These calculated values have been blurred a little, so none is exact

According to approximate HSE06, a single C atom replacing O directly beside the N-on-O substitution in alpha-Al2O3 [R-3c] has a +1/0 level relative to the VBM of 3.55 eV. At the approximate HSE06 level, an O_i interstitial beside oxygen substituting for carbon in 4H-SiC shows a binding energy (positive if they attract) (between neutral defects) of 4.72 eV.